Predictions of a model fitted to DFT for real and hypothetical materials:

We ran ML-r²SCAN on the monoclinic Gd₃AlO₆ (010) surface [P2₁/c, #14] and found that its surface energy is 1.35 J/m².

We ran ML-r²SCAN on the tetragonal Sr₃GeO₅ (001) surface [I4/mcm, #140] and found that its surface energy is 1.15 J/m².